Estimated by a model fitted to DFT

Calculations on BaAu2P4(001) on top of PtO2(010) with surrogate r²SCAN+rVV10 yield a work of separation of 2.62 J/m².
Calculations on Pm-3m YPd3(100) on Pm-3m ScPt3(100) with surrogate r²SCAN+rVV10 yield a work of separation of 4.65 J/m².
With surrogate r²SCAN+rVV10, we obtain for PdGa(100) on top of CdUO4(010) (remark: this method failed a lab check: work of separation) a work of separation of 0.98 J/m².
Calculations on BaCu2O2(001) on top of Rb2HgO2(001) with surrogate r²SCAN+rVV10 yield a work of separation of 1.03 J/m².